## PbTiO3/Na0.5K0.5TaO3 interface, coherently strained to (001)-oriented CaTiO3
an ML model of a dielectric-dependent hybrid with spin–orbit coupling results
remark: this method failed a lab check
valence-band offset (PbTiO3 minus K0.5Na0.5TaO3): 1.6 eV

## SrTiO3/PbHfO3 on SrHf0.5Sn0.5O3(001)
an ML model of a dielectric-dependent hybrid with spin–orbit coupling results
remark: this method failed a lab check
valence-band offset (SrTiO3 minus PbHfO3): -0.4 eV

## β-Al0.5In0.25Ga1.25O3/β-Ga1.5Al0.5O3 interface, coherently strained to (010)-oriented β-AlIn0.25Ga0.75O3
an ML model of a dielectric-dependent hybrid with spin–orbit coupling results
remark: this method failed a lab check
valence-band offset (β-Al0.5In0.25Ga1.25O3 minus β-Al0.5Ga1.5O3): 0.0 eV

## β-Al0.25In0.25Ga1.5O3/β-Al0.75Ga1.25O3 on β-Ga2O3(001)
an ML model of a dielectric-dependent hybrid with spin–orbit coupling results
remark: this method failed a lab check
valence-band offset (β-Al0.25In0.25Ga1.5O3 minus β-Al0.75Ga1.25O3): 0.1 eV

## LaScO3/YLu0.25In0.75O3 interface, coherently strained to (001)-oriented BaTiO3
an ML model of a dielectric-dependent hybrid with spin–orbit coupling results
remark: this method failed a lab check
valence-band offset (LaScO3 minus YIn0.75Lu0.25O3): -0.2 eV

## PbZrO3/SrHfO3 interface, coherently strained to (001)-oriented Ca0.5Pb0.5Mo0.5Ti0.5O3
an ML model of a dielectric-dependent hybrid with spin–orbit coupling results
remark: this method failed a lab check
valence-band offset (PbZrO3 minus SrHfO3): 1.3 eV

## BaZrO3/Pb0.5Sr0.5HfO3 interface, coherently strained to (001)-oriented PbSnO3
an ML model of a dielectric-dependent hybrid with spin–orbit coupling results
remark: this method failed a lab check
valence-band offset (BaZrO3 minus Sr0.5Pb0.5HfO3): -1.2 eV

## β-Al0.75In0.25GaO3/β-Al1.5In0.25Ga0.25O3 on β-Al0.75Ga1.25O3(−201)
an ML model of a dielectric-dependent hybrid with spin–orbit coupling results
remark: this method failed a lab check
valence-band offset (β-Al0.75In0.25GaO3 minus β-Al1.5In0.25Ga0.25O3): 0.2 eV

## β-In0.25Ga1.75O3/β-Al1.5Ga0.5O3 on β-Al0.5In0.25Ga1.25O3(010)
an ML model of a dielectric-dependent hybrid with spin–orbit coupling results
remark: this method failed a lab check
valence-band offset (β-In0.25Ga1.75O3 minus β-Al1.5Ga0.5O3): 0.1 eV

## Bi0.5Y0.5LuO3/LaScO3 interface, coherently strained to (001)-oriented KTa0.25Sb0.75O3
an ML model of a dielectric-dependent hybrid with spin–orbit coupling results
remark: this method failed a lab check
valence-band offset (Y0.5Bi0.5LuO3 minus LaScO3): 1.2 eV

## PbHfO3/KNbO3 interface, coherently strained to (001)-oriented Ba0.5Pb0.5Sn0.5Ti0.5O3
an ML model of a dielectric-dependent hybrid with spin–orbit coupling results
remark: this method failed a lab check
valence-band offset (PbHfO3 minus KNbO3): 0.6 eV

## BiYO3/SrSnO3 on BiIn0.75Lu0.25O3(001)
an ML model of a dielectric-dependent hybrid with spin–orbit coupling results
remark: this method failed a lab check
valence-band offset (BiYO3 minus SrSnO3): 1.5 eV

## La0.5Y0.5Ga0.5Lu0.5O3/Ca0.5Pb0.5Sn0.5Ti0.5O3 interface, coherently strained to (001)-oriented BiAl0.75Sc0.25O3
an ML model of a dielectric-dependent hybrid with spin–orbit coupling results
remark: this method failed a lab check
valence-band offset (La0.5Y0.5Ga0.5Lu0.5O3 minus Ca0.5Pb0.5Sn0.5Ti0.5O3): -0.9 eV

## β-Al0.5In0.25Ga1.25O3/β-Ga1.25Al0.75O3 interface, coherently strained to (−201)-oriented β-AlGaO3
an ML model of a dielectric-dependent hybrid with spin–orbit coupling results
remark: this method failed a lab check
valence-band offset (β-Al0.5In0.25Ga1.25O3 minus β-Al0.75Ga1.25O3): 0.3 eV

## LaAlO3/Bi0.5Y0.5ScO3 interface, coherently strained to (001)-oriented SrTiO3
an ML model of a dielectric-dependent hybrid with spin–orbit coupling results
remark: this method failed a lab check
valence-band offset (LaAlO3 minus Y0.5Bi0.5ScO3): -1.0 eV

## β-Al0.25In1.75O3/β-Ga2O3 on β-Al0.5Ga1.5O3(001)
an ML model of a dielectric-dependent hybrid with spin–orbit coupling results
remark: this method failed a lab check
valence-band offset (β-Al0.25In1.75O3 minus β-Ga2O3): 0.5 eV